A fitted model's guesses for known or invented materials (not first-principles results).

According to ML-r2SCAN meta-GGA, Y2TiRuSi2 (P-4m2) has a reflectivity at the dip of 43.2 %.